{"compound": "Os2Ge3", "space_group": "P-4c2", "method": "ML-r2SCANh", "ΔH_f [eV atom⁻¹]": -0.1}